Estimates for ideal, clean interfaces

compound & theory & remark & result \\
\hline
P213 CoSi(100) on F-43m InAs(100) & ML-r²SCAN+rVV10 & this method failed a lab check: work of separation & work of interfacial separation 2.05 J m⁻² \\
cubic LuS(100)/orthorhombic AlInN$_2$(010) [wurtzite (10-10)] junction & ML-r²SCAN+rVV10 & this method failed a lab check: work of separation & work of interfacial separation 2.04 J m⁻² \\
Im-3m K(110) on Im-3m W(110) & ML-r²SCAN+rVV10 & - & work of interfacial separation 1.16 J m⁻² \\
P4/mmm TiAlN2(001) [rock salt (100)] on Pm-3m YPt3(110) & ML-r²SCAN+rVV10 & - & work of interfacial separation 3.41 J m⁻² \\
cubic Pd$_3$Sn(100)/pyrite-type CuS$_2$(110) junction & ML-r²SCAN+rVV10 & - & work of interfacial separation 2.27 J m⁻² \\
pyrochlore Bi$_2$Ir$_2$O$_7$(110)/half-Heusler LiAlSi(110) junction & ML-r²SCAN+rVV10 & this method failed a lab check: work of separation & work of interfacial separation 2.51 J m⁻² \\
Ni(001) on TaSi2(11−21) (C40 structure) & ML-r²SCAN+rVV10 & this method has passed no lab check, and failed one on pairs that react & work of separation (WoS) 4.77 J m⁻² \\
cubic V$_3$Si(110)/tetragonal Na$_2$HgO$_2$(110) junction & ML-r²SCAN+rVV10 & this method failed a lab check: work of separation & work of interfacial separation 3.59 J m⁻² \\
Pb(001) on WC-ended W2C(110) (ζ-Fe2N structure) & ML-r²SCAN+rVV10 & this method has passed no lab check, and failed one on pairs that react & work of separation (WoS) 1.8 J m⁻² \\
cubic ScAl$_3$(110)/cubic NiAl(110) junction & ML-r²SCAN+rVV10 & - & work of interfacial separation 3.15 J m⁻² \\
orthorhombic Ru$_5$Si$_3$(110)/hexagonal Sm(0001) junction & ML-r²SCAN+rVV10 & - & work of interfacial separation 3.99 J m⁻² \\
Fm-3m TaN(100) on F-43m Li2AgSb(100) & ML-r²SCAN+rVV10 & this method failed a lab check: work of separation & work of interfacial separation 1.2 J m⁻² \\
monoclinic Pd$_7$Se$_2$(100)/monoclinic Pd$_5$B$_2$(100) junction & ML-r²SCAN+rVV10 & - & work of interfacial separation 3.31 J m⁻² \\
fcc Rh(111)/cubic YB$_6$(111) junction & ML-r²SCAN+rVV10 & - & work of interfacial separation 3.8 J m⁻² \\
Ag(111) on Li-ended LiAlO2(101) (γ-LiAlO2 structure) & ML-r²SCAN+rVV10 & this method failed a lab check: a work of adhesion's change between two substrates & work of separation (WoS) 0.52 J m⁻² \\
monoclinic LuNbO$_4$(010)/ferroelectric orthorhombic ZrO$_2$(100) junction & ML-r²SCAN+rVV10 & - & work of interfacial separation 2.93 J m⁻² \\
cubic CsPbF$_3$(100)/hexagonal CdS(10$\bar{1}$0) junction & ML-r²SCAN+rVV10 & - & work of interfacial separation 0.49 J m⁻² \\
orthorhombic TiGe$_2$(111)/monoclinic LaNbO$_4$(110) junction & ML-r²SCAN+rVV10 & this method failed a lab check: work of separation & work of interfacial separation 0.68 J m⁻² \\
P-3m1 PdTe2(0001) on P63/mmc MoSe2(0001) & ML-r²SCAN+rVV10 & this method failed a lab check: work of separation & work of interfacial separation 0.33 J m⁻² \\
tetragonal Ir$_3$Si(101)/hexagonal Hf(10$\bar{1}$0) junction & ML-r²SCAN+rVV10 & - & work of interfacial separation 5.56 J m⁻² \\
monoclinic CuAl(11$\bar{2}$)/face-centered cubic Ni(110) junction & ML-r²SCAN+rVV10 & - & work of interfacial separation 4.15 J m⁻² \\
cubic BP(100)/cubic Si(111) junction & ML-r²SCAN+rVV10 & - & work of interfacial separation 2.8 J m⁻² \\
Pm-3m VIr3(111) on P63/mmc Ti2GaC(0001) & ML-r²SCAN+rVV10 & - & work of interfacial separation 5.75 J m⁻² \\
AlPO$_4$(10$\bar{1}$2) (berlinite structure) with a Fe(110) overlayer & ML-r²SCAN+rVV10 & this method failed a lab check: a work of adhesion's change between two substrates & work of separation (WoS) 1.43 J m⁻² \\
hcp Os(0001)/tetragonal Ir$_3$Si(001) junction & ML-r²SCAN+rVV10 & - & work of interfacial separation 5.74 J m⁻² \\
fcc Cu(111)/orthorhombic SrGa$_2$Te$_4$(110) junction & ML-r²SCAN+rVV10 & this method failed a lab check: work of separation & work of interfacial separation 1.41 J m⁻² \\
hexagonal Ni$_3$N(0001)/hexagonal Sr$_3$GaN$_3$(0001) junction & ML-r²SCAN+rVV10 & this method failed a lab check: work of separation & work of interfacial separation 2.14 J m⁻² \\
cubic AlAs(110)/cubic Y$_2$Ti$_2$O$_7$(110) junction & ML-r²SCAN+rVV10 & - & work of interfacial separation 0.94 J m⁻² \\
ReB$_2$(10$\bar{1}$0) (rhenium diboride structure) with a Sr(001) overlayer & ML-r²SCAN+rVV10 & this method has passed no lab check, and failed one on pairs that react & work of separation (WoS) 2.35 J m⁻² \\
orthorhombic ScSi(001)/orthorhombic BaBr$_2$(001) junction & ML-r²SCAN+rVV10 & this method failed a lab check: work of separation & work of interfacial separation 0.6 J m⁻² \\
Fm-3m K2PdCl6(110) on F-43m BAs(110) & ML-r²SCAN+rVV10 & - & work of interfacial separation 0.92 J m⁻² \\
I4/mmm In(101) on P213 CoSi(111) & ML-r²SCAN+rVV10 & - & work of interfacial separation 2.58 J m⁻² \\